## Y₃Si₅ on a 4H-SiC(000-1) substrate
ML-r²SCAN results
interfacial energy γ: 1.61 J/m²